Estimates, from a fitted model

For each compound: ML-estimated band-gap energy [eV]; ML-estimated Debye temperature θ_D [K]
AlAsB6: 2.8, 854
Cu2As0.1P1.9O7: 3.1, 465
Tl2Te3Sn: 0.34, 120
CsSmGeS4: 3.2, 197
Mg2.65Cd0.35P2: 1.9, 417
GaMnO6Sc2 (Pnma): 2.0, 576
SCo0.04Se0.96: 1.9, 149
KLuCdTe2.76S0.24: 1.8, 152
Si4Pb2O9F2: 5.0, 385
GeC2N4: 4.6, 307
As3Bi3S9Se8Zn8: 1.6, 220
Bi2GeSe4: 0.43, 179
Br3I3Rb2Sn: 1.6, 112
La2NiO6P: 3.5, 446
C3Ga5N: 1.6, 498
Sr3N0.92O0.06Se0.1Sb0.9: 1.2, 290
LaO3Tb: 5.2, 399
Tm5Y4.4Pr6.6O24: 5.0, 410
GaAs0.988S0.012: 1.4, 341
Ba3O24Sb10: 3.3, 344
BaILaO2: 4.5, 213
Mg0.5Zn0.5Pb2MoO6: 3.1, 274
Lu0.9Eu0.1PO4: 8.0, 480
CaTi0.75Zr0.25O3: 3.4, 622